Learned estimates of DFT results for known or invented materials

Q: What does ML-DFT-r2SCAN give for TiZrMg₂Dy₄O₁₂ in C2/c, monoclinic (at a temperature of 300 K)?
A: The lattice contribution to thermal conductivity in the isotopically pure limit is 3.1 W/m·K.

Q: What does ML-DFT-HSE06 give for C₁₆H₂₀SiN₁₀O₄S₂ in P1̄, triclinic?
A: The estimated electronic band gap is 3.7 eV.